# Values estimated by a neural network for possibly hypothetical materials

When Cu (111) bonded to molybdite-type MoO₃ (100) is calculated with ML-r2SCAN+rVV10 with HSE06 band edges, the n-type Schottky barrier height is 0.4 eV.
We ran ML-r2SCAN on orthorhombic ZnAs₂ (I2₁2₁2₁, orthorhombic) and found that its formation energy per atom is -0.2 eV/atom.
When As on the O site (AsO) in monoclinic Ag₂SO₃ (P2₁/c, monoclinic) (in the growth that favours it most) is calculated with ML-r2SCAN with HSE06 band edges (remark: further charges may be stable), the midgap formation energy is 3.3 eV.
When rhombohedral Lu₄Hg₃Pb₃O₁₂ (R3̄c, rhombohedral) is calculated with ML-r2SCAN (remark: without LO-TO splitting), the highest-frequency Γ mode without LO–TO splitting is 669 cm^-1.